Estimates, from a fitted model

# ML-estimated elastic modulus E [GPa]; ML-estimated fusion temperature [K]; ML-estimated volume per atom [Å³]
In0.0009Cd0.0211Al2.9285Ni2.0495 | 230 1600 13.67
BMoSn | 250 1700 14.41
Ti3Si0.66Ge0.34C2 | 323 2500 12.07
Pm-3m Sc3SiN | 223 2200 16.06
Ti0.92Ni0.08B1.97 | 534 3100 8.53
Fe4NbSbP2O16 | 129 1500 12.39
ZrFeAs | 212 1900 15.46
Ta0.51Ti0.49C | 526 3600 10.63
SnNiTa | 183 1600 17.30
Al2BaBi2O7 | 79 1500 16.69
Sr2Zr3 | 42.8 1300 32.3
P6_3/mmc SnZr2N | 188 2200 17.08
Ta0.8V0.2C | 505 3500 10.74
Cr2Mo | 289 2300 13.10
CeO | 182 2900 16.16
NbAlRh | 209 1800 15.34
Ti0.42W0.58C | 517 3100 10.22
Ti3Nb2Zr3N2 | 199 2000 16.30
C2/m Ho0.3068Sm0.3602Yb0.667Lu0.667Si2O7 | 186 2200 12.76
P63/mmc GeAlTi6C4 | 311 2500 12.45
InAl6Mg3PO16 | 196 1900 10.83
Ta0.5035Ti0.38Nb0.0265V0.09C | 508 3100 10.71
Cl0.01Br0.99 | 11.8 260 33.6
Zn1.6Pt0.4 | 136 1100 15.46